PtSb on InAs(001) was studied in ML-r²SCAN, where its interfacial energy σ equals 0.6 J/m2.
Within ML-r²SCAN, Ni4B3 on β-Ga2O3(-201) is found to have an interfacial energy σ of 1.3 J/m2.
Within ML-r²SCAN, an Y5Ge3/InP(110) stack is found to have an interfacial energy σ of -1.1 J/m2.
Within ML-r²SCAN, Fe3Si on BP(001) is found to have an interfacial energy σ of 2.3 J/m2.